Estimated by a model fitted to DFT

surrogate HSE06 run on 4H-SiC, As substituting Si and migrating via a Si vacancy in charge state +3 finished: hopping barrier for long-range diffusion = 5.83 eV
surrogate HSE06 run on monoclinic HfO2, nearest-neighbour configuration of the H_i defect and I at a site normally held by O finished: binding energy of the neutral pair = 3.23 eV